Machine-learning estimates, not calculations

Formula  Functional  Remark  Ideal work of separation [J m-2]
P63/mmc Pr(0001) on Fd-3m Si(111)  ML-predicted r2SCAN+rVV10  this method failed a lab check: work of separation  3.23